Formula & Space group & Case & Method & Remark & Result \\
\hline
amorphous tantalum-boron-phosphorus (58 at.% Ta, 33 at.% B and 9 at.% P) & - & - & ML-r²SCAN & a learned potential made the glass & formation energy -0.38 eV/atom \\
Ag₂ZnGeS₄ & I4̄ & substitutional hafnium on the zinc site & ML-DD-RSH-CAM & further charges may be stable & transition level above valence band (+1/0) 2.18 eV \\
Bi solute in Ag at 850 K & - & - & ML-r²SCAN & - & free energy of segregation to grain boundaries -0.30 eV \\
a-HfSiO₄ with a Sb₃Pd metal gate, with 2 interfacial O atoms per nm² & - & - & ML-r²SCAN & a learned potential made the glass & unrelaxed work of separation 0.79 J/m² \\
amorphous Sb32As19Te49 & - & - & ML-r2SCAN+rVV10 & a learned potential made the glass & formation energy 0.05 eV/atom \\
NiAs₂/Si (110) & - & - & ML-r2SCAN with HSE06 band edges & this method failed a lab check & electron barrier 0.56 eV \\
Ba3CrN3 & Cmcm & - & ML-r²SCAN & - & electronic permittivity by r2SCAN 8.9 \\
CaZrO₃ (001)–TiN (001) interface & - & - & ML-r2SCAN+rVV10 with HSE06 band edges & - & electron barrier 1.17 eV \\
Al₂O₃ (011̄2) (R3̄c)/SrZnO₂ (101) (Pnma) junction & - & - & ML-r2SCAN+rVV10 with HSE06 band edges & - & valence offset (film less substrate) -0.65 eV \\
CdSnP₂ (110) (I4̄2d)/TaON (111̄) (P2₁/c) junction & - & - & ML-r2SCAN+rVV10 with HSE06 band edges & - & valence offset (film less substrate) 1.66 eV \\
SrAg₃As₂ & C2/m & - & ML-r²SCAN & - & predicted band gap 0.00 eV \\
Bi₅Te₃ & P4/nmm & - & ML-r²SCAN & - & phonon-limited resistivity at 300 K 82 μΩ cm \\